# Surrogate-model predictions for possibly hypothetical materials (not first-principles results)

Ni(111)–ZnF2(110) interface by ML-r²SCAN+rVV10 → spacing 1.89 Å
TaMnMo in P4/nmm by ML-r2SCAN → width of hyperbolic range 0.000 eV
Bi3DySe6 in P21/m, #11 by ML-r²SCAN+rVV10 shifted to the HSE06 gap → birefringence at 589 nm 0.33
GeCl2F10 in P21/c, #14 by ML-r²SCAN + spin-orbit coupling → r2SCAN gap with the coupling 3.75 eV
ZnMnScO4 in P21, #4 by ML-r²SCAN+U → log moment slope with log volume 0.20
CrZnCa2O6 in P1, #1 by ML-r²SCAN+U shifted to the HSE06 gap → onset of direct absorption at 10 per μm 2.48 eV
CuV2Te4 in Fd-3m by ML-r2SCAN → interband ε2 (1.25 eV) 9.3
Sn2Sr3 in P43212, #96 by ML-r²SCAN+rVV10 and r²SCAN → electron Frohlich coupling 0.42
Tc3Cr2Nb4 in P-3m1, #164 by ML-r2SCAN → largest atomic moment 1.85 μB
HfLa2O5 in Pmmm, #47 by ML-r²SCAN shifted to the HSE06 gap → refractive index at long wavelengths 1.96
R-3m AgScO2(0001) on a Cmc21 Ag2GeS3(010) substrate by ML-r²SCAN+rVV10 with HSE06 band edges → conduction offset (film less substrate) 2.09 eV
CeLaH2Te2 in P-6m2, #187 by ML-r²SCAN shifted to the HSE06 gap → birefringence at 589 nm 0.070
Ta4CO3 in Cm by ML-r2SCAN → interband ε2 (1.5 eV) 18.4
Cd3Li2GeTe4S2 in P-4, #81 by ML-r2SCAN → Debye temperature of the mean phonon frequency 300 K
ordered Rb2Te0.5S0.5 in P-1, #2 by ML-r²SCAN+rVV10 shifted to the HSE06 gap → predicted onset above band gap 0.264 eV
MgIn2B2O6(212) surface in P-1, #2, from the bulk band edges by ML-HSE06 → electron affinity 3.00 eV